Estimates, from a fitted model

# ML-estimated shear wave velocity [km/s]; ML-estimated Debye characteristic temperature [kelvin]; ML-estimated shear modulus [GPa]; ML-estimated Young's modulus [gigapascals]
Zr₁.₁₂Ba₀.₀₅₈₈Ir₀.₉₂₁₂As₀.₉ 2.5 274 71 185
GaLi₄H₁₀N₃ 3.3 487 19 46.1
Ti2CSe 4.4 621 110 264
CaNaAs 3.0 328 28 64
CdSe₄W 1.5 163 15 37.4
MnRe₂C 3.0 372 140 354
Mn₀.₀₂₅Cd₂Si₀.₄₉Sn₀.₄₇₅Bi₀.₀₁ 1.8 196 22 59
Cs10Ru6BrCl27 1.4 143 7.0 18.4
FBr (P2₁/c, no. 14) 1.2 146 6.0 15.4
Al₂SrNd₂S₇ 2.8 320 32 79
HC₂N 2.2 300 6.9 17.1
Ba₃Cr₂Si₃O₁₂ 3.3 456 54 137
In₄C (R-3m, no. 166) 1.8 186 22 56
Fe0.087Ge0.783Mn0.05Sb0.08Te 1.9 204 21 54
CaZn₁.₉₉Cd₀.₀₁Sb₂ 2.0 233 19 49.1
KAsFe 2.3 242 20 52